Machine-learning estimates, not calculations

ML-r²SCAN+rVV10 run on ScRh3(100) on top of ZrNi3(10-10) finished: W_sep = 4.7 J/m²
ML-r²SCAN+rVV10 run on Ta2Se(001) on top of Sr2Nb5O9(001) finished: W_sep = 0.8 J/m²
ML-r²SCAN+rVV10 run on CuZn(110)–ZrN(110) interface (remark: this method has passed no lab check, and failed one on pairs that react) finished: W_sep = 2.6 J/m²
ML-r²SCAN+rVV10 run on Al(110) on top of trigonal SiO2(10-11) (remark: this method failed a lab check: work of separation) finished: W_sep = 2.2 J/m²
ML-r²SCAN+rVV10 run on K2Se3(110) on top of Se(10-10) finished: W_sep = 0.3 J/m²
ML-r²SCAN+rVV10 run on P6/mmm YbSi2(11-20) on P63mc CdS(10-10) (remark: this method failed a lab check: work of separation) finished: W_sep = 1 J/m²
ML-r²SCAN+rVV10 run on Mg(0001) on top of TaNi3(001) finished: W_sep = 2.9 J/m²
ML-r²SCAN+rVV10 run on P-6m2 TaN(10-11) on P-62m SrP(10-10) (remark: this method failed a lab check: work of separation) finished: W_sep = 2.5 J/m²
ML-r²SCAN+rVV10 run on Ni3Ge(111) on top of TiC(100) finished: W_sep = 2.8 J/m²
ML-r²SCAN+rVV10 run on hexagonal Co(10-11) on top of Ir(111) finished: W_sep = 4.9 J/m²
ML-r²SCAN+rVV10 run on R-3 CaSnO3(10-14) on Pnma LaFeO3(100) finished: W_sep = 1.7 J/m²
ML-r²SCAN+rVV10 run on Rb2Se(110) on top of LiBr(100) finished: W_sep = 0.4 J/m²